Approximate values: calculated results with some random noise added.

With the approximate HSE06 hybrid DFT functional, the binding energy (positive if they attract) (between neutral defects) for Al on Si's site next to O on C's site in 3C-SiC (F-43m) (remark: Al_Si(0) may not be converged) works out to 3.2 eV.
This section concerns antimony diffusing interstitially in rutile SnO$_2$ (q=+3), whose migration barrier (along [1 -1 0]) in approximate HSE06 hybrid DFT is 1.95 eV.
This section concerns TlInSe$_2$(211) [I4/mcm] on top of GeO$_2$(110) [P4$_2$/mnm], whose valence offset (film less substrate) in approximate r2SCAN+rVV10 with HSE06 band edges is about 3.2 eV.
Q: What is the approximate HSE06+SOC hole barrier from the first layer into the second for the In$_{0.625}$Al$_{0.0625}$Ga$_{0.3125}$P/GaAs$_{1-x}$P$_x$ (x = 0.4375) interface, strained to GaAs (001)? A: -0.14 eV.
For sulfur substituted for silicon at site 7 (next to 4 Ti and 3 Si) in atomic layer 1 of wide sample 4 of an amorphous Ti$_{0.50}$Si$_{0.50}$ contact on silicon, the approximate r2SCAN (VASP, unrelaxed) segregation energy from the bulk is about -1.24 eV.
Note that the approximate r2SCAN meta-GGA segregation energy (from the interior of GaAs) for a substitutional B impurity (Al or Ga site) at the Al$_{0.25}$Ga$_{0.75}$As/GaAs(001) interface (at a coverage of 1.56 × 10¹⁴ atoms cm⁻²) is about -0.09 eV.
The entry for a pair made of antisite nitrogen on the boron sublattice and a substitutional oxygen impurity at the nitrogen site in hexagonal BN records the approximate HSE06 hybrid DFT transition level above valence band (0/-1) as about 4.82 eV.
The binding energy (positive if they attract) (F_O(+1) + v_O(0) → F_O–v_O(+1)) for a pair made of a substitutional fluorine impurity at the oxygen site and an oxygen vacancy in hexagonal La$_2$O$_3$ (No. 164), according to approximate PBE0, is about -0.18 eV.
The approximate r2SCAN+rVV10 with HSE06 band edges functional places the valence offset (film less substrate) for F-43m BP(110) on I4mm BaSrTi2O6(100) [perovskite (110)] at about 2.6 eV.
The approximate r2SCAN (VASP, relaxed) number for the segregation energy from the bulk of phosphorus replacing silicon at site 2 (surrounded by 1 Ti and 4 Si) in atomic plane 2 of sample 7 of an amorphous Ti$_{0.50}$Si$_{0.50}$ contact on silicon is -0.6 eV.
The predicted segregation energy per defect for the O-doped Mo Σ3(111) GB (substitution at the open site, 2-fold cell), using approximate r2SCAN (Ansatz, on a learned potential's structure, coarse mesh), is -2.0 eV.
Our approximate r2SCAN+rVV10 with HSE06 band edges estimate of the electron barrier from the lower sheet into the upper for MgCl2 on Mo0.5W0.5S2 is about 1.96 eV.
Note that the approximate r2SCAN meta-GGA segregation energy (from the interior of GaAs) for a substitutional Al impurity (Ga or In site) at the In$_{0.25}$Ga$_{0.75}$As/GaAs(001) interface (at a coverage of 0.78 × 10¹⁴ atoms cm⁻²) is 0.0 eV.
We report the approximate r2SCAN meta-GGA unrelaxed work of separation for largely disordered BaNi on top of a-HfSiO$_4$, with 4.5 interfacial O atoms per nm² (remark: a learned potential made the glass) as 2.7 J/m².
For interstitial H at the Ge/Si(111) interface (at a coverage of 1.95 × 10¹⁴ atoms cm⁻²), we find the approximate HSE06 hybrid DFT segregation energy (from the interior of Si) to be about -0.03 eV.
Approximate HSE06 hybrid DFT predicts the binding energy (positive if they attract) (between neutral defects) for a pair made of a substitutional germanium impurity at the gallium site and fluorine in an interstitial position in GaN (remark: F_i can rearrange into a lower defect) to be about 2.7 eV.
When N on O's site next to Zr on In's site in bixbyite In2O3 (Ia-3) is treated with approximate r2SCAN meta-GGA, the lowest energy found relative to the nearest pair (charge 0, 4.98 Å apart) is about -0.01 eV.
Going by approximate HSE06 hybrid DFT, the shift of the band offsets (In0.5Al0.5As less In0.5Ga0.5As) for the O-on-As substitutional defect at the interface of In$_{0.5}$Al$_{0.5}$As on (001)-oriented In$_{0.5}$Ga$_{0.5}$As (at a coverage of 1.44 × 10¹⁴ atoms cm⁻²) should be 0.0 eV.
